Crystal; Space group; System; Theory; Ionization potential [eV]
Al₂Sc₄O₉; P-3c1, No. 165; (10-10) surface, from the bulk band edges; ML-r2SCAN meta-GGA; 5.82
Ba2CuTeO6; R-3m; (10-14) surface, from the bulk band edges; ML-r2SCAN+U; 5.24
SrAl2S4; Fddd; (001) surface, from the bulk band edges; ML-r2SCAN+rVV10; 5.13
TlMg₂Na₂F₇; Pm, No. 6; (11-1) surface, from the bulk band edges; ML-HSE06 hybrid DFT; 7.11